Machine-learning estimates, not calculations

Compound & Theory & Remark & Ideal work of separation [J m-2] \\
\hline
InSe(0001) (P6$_{3}$/mmc)/RuIn$_{3}$(001) & ML-estimated r2SCAN+rVV10 & - & 0.39 \\
fcc Co(111)/TiB$_{2}$(10$\bar{1}$1) & ML-estimated r2SCAN+rVV10 & - & 4.59 \\
WB(001)/RuAl$_{2}$(111) & ML-estimated r2SCAN+rVV10 & this method failed a lab check: work of separation & 3.08 \\
P42/mnm SnO2(100) on P42/mcm AgTaF6(001) & ML-estimated r2SCAN+rVV10 & - & 0.5 \\
Al(001) on top of scheelite-type LiYF$_{4}$(101) & ML-estimated r2SCAN+rVV10 & this method failed a lab check: a work of adhesion's change between two substrates & 0.38 \\
TiO(201)/Sc$_{2}$C(01$\bar{1}$1) & ML-estimated r2SCAN+rVV10 & - & 2.01 \\
Fm-3m YH2(111) on F-43m CdTe(111)A & ML-estimated r2SCAN+rVV10 & this method failed a lab check: work of separation & 0.78 \\
YSe(100)/ScAlN$_{2}$(010) [wurtzite (10-10)] & ML-estimated r2SCAN+rVV10 & this method failed a lab check: work of separation & 1.42 \\
hexagonal Co(0001)/tetragonal PbTiO$_{3}$(100) & ML-estimated r2SCAN+rVV10 & this method failed a lab check: work of separation & 1.52 \\
Mo$_{2}$C(111)/NiF$_{2}$(100) & ML-estimated r2SCAN+rVV10 & this method failed a lab check: work of separation & 1.04 \\
SrMg$_{2}$Bi$_{2}$(0001)/Te$_{2}$O$_{5}$(100) & ML-estimated r2SCAN+rVV10 & - & 2.51 \\
Pd(111) on Ta-ended TaN(10−11) (tungsten carbide structure) & ML-estimated r2SCAN+rVV10 & this method has passed no lab check, and failed one on pairs that react & 5 \\
Lu(0001)/InSiTe$_{3}$(0001) & ML-estimated r2SCAN+rVV10 & this method failed a lab check: work of separation & 1.81 \\
Cmcm BaPdS2(110) on Fm-3m SnTe(110) & ML-estimated r2SCAN+rVV10 & - & 0.54 \\
In(101) on top of orthorhombic perovskite-type YAlO$_{3}$(001) & ML-estimated r2SCAN+rVV10 & this method failed a lab check: a work of adhesion's change between two substrates & 0.77 \\
Pm-3m HfIr3(100) on P-43m Cu3TaS4(100) & ML-estimated r2SCAN+rVV10 & this method failed a lab check: work of separation & 1.96 \\
NiAl(110) on top of Al$_{2}$O$_{3}$(01$\bar{1}$2) (corundum type) & ML-estimated r2SCAN+rVV10 & this method failed a lab check: a work of adhesion's change between two substrates & 1.19 \\
Rh(100)/GaP(100) & ML-estimated r2SCAN+rVV10 & this method failed a lab check: work of separation & 4.22 \\
TaSe$_{3}$(001)/LiZnP(110) & ML-estimated r2SCAN+rVV10 & this method failed a lab check: work of separation & 0.55 \\
cubic ZnS(100)/Ba$_{3}$SiO$_{5}$(001) & ML-estimated r2SCAN+rVV10 & - & 1.2 \\
YNi$_{2}$(111)/Li$_{3}$P(10$\bar{1}$0) & ML-estimated r2SCAN+rVV10 & this method failed a lab check: work of separation & 2.12 \\
Ti$_{9}$Se$_{2}$(100)/Sr$_{2}$TiO$_{4}$(110) & ML-estimated r2SCAN+rVV10 & this method failed a lab check: work of separation & 2 \\
Ti$_{2}$N(110)/ZrPtGe(001) & ML-estimated r2SCAN+rVV10 & - & 4.38 \\
SrP(10$\bar{1}$0)/Li$_{2}$Se(110) & ML-estimated r2SCAN+rVV10 & - & 0.87 \\
P63/mmc PdTe(10-10) on Pnma SrSnO3(001) & ML-estimated r2SCAN+rVV10 & this method failed a lab check: work of separation & 0.57 \\
Fm-3m DyH2(111) on Pm-3n Mo3Ga(111) & ML-estimated r2SCAN+rVV10 & - & 2.87 \\
In$_{6}$S$_{7}$(001)/BaO$_{2}$(001) & ML-estimated r2SCAN+rVV10 & - & 0.35 \\
Zr$_{5}$Te$_{4}$(100)/Si(110) & ML-estimated r2SCAN+rVV10 & this method failed a lab check: work of separation & 1.5 \\
Co$_{2}$Si(101)/BeSiN$_{2}$(010) & ML-estimated r2SCAN+rVV10 & this method failed a lab check: work of separation & 2.66 \\
ThRh$_{3}$(100)/NbGa$_{3}$(001) & ML-estimated r2SCAN+rVV10 & - & 4.49 \\
Pb(001) on top of C-terminated antiperovskite-type Ti$_{3}$AlC(111) & ML-estimated r2SCAN+rVV10 & this method has passed no lab check, and failed one on pairs that react & 1.68 \\
PtIn$_{2}$(110)/SiC$_{2}$N$_{4}$(110) & ML-estimated r2SCAN+rVV10 & this method failed a lab check: work of separation & 0.56 \\